formula	symmetry	functional	predicted electronic band gap [eV]
CuGe$_4$In$_2$O$_{12}$	P$\bar{1}$	ML-r²SCAN+U	2.4